# Values estimated by a neural network for known or invented materials

amorphous silicon scandium oxide (Si0.85Sc0.15O1.925) was studied in ML-DFT-HSE06 (remark: a learned potential made the glass), where its predicted gap with tail states equals 5.9 eV.